# Predictions of a model fitted to DFT (not calculations)

trigonal CsKIrF<sub>6</sub> (P312)
functional: ML-r2SCAN shifted to the HSE06 gap
optical anisotropy Δn in the long-wavelength limit: 0.0140

triclinic Ca<sub>2</sub>ZnIn<sub>3</sub>Sb<sub>3</sub>F<sub>18</sub> (P-1)
functional: ML-r2SCAN shifted to the HSE06 gap + SOC
optical anisotropy Δn in the long-wavelength limit: 0.088